# Surrogate-model predictions for known or invented materials (not first-principles results)

monoclinic AgCdAlTe3 in Cc; ML-r²SCAN and PBEsol+U; static dielectric constant: 10.9
amorphous Pr1O1.29N0.14 on GaN; ML-r²SCAN with hybrid band edges (remark: a learned potential made the glass; this method failed a lab check; 4f levels left out); electron barrier: 1.05 eV
47.6HfO2–22Al2O3–30.5MgO glass (mol%); ML-r²SCAN+rVV10 (remark: a learned potential made the glass); Young's modulus: 145 GPa
Ga0.5In0.5P/Al0.0625Ga0.9375As0.4375P0.5625 heterojunction (substrate: GaAs(001)); ML-HSE06 with spin–orbit coupling (remark: this method failed a lab check); electron barrier from the first layer into the second: 0.07 eV
amorphous S20Te80; ML-HSE06 (remark: a learned potential made the glass); predicted gap without tail states: 1.19 eV
AuScSe2 in R-3m; ML-r2SCAN; mean electron effective mass: 0.58 m_e
orthorhombic Sr2Se2 in Immm; ML-r²SCAN and r²SCAN+rVV10; electronic permittivity: 4.61
Mg2Pd3P2 in C2/m, (021) surface; ML-r2SCAN; surface energy: 0.96 J/m2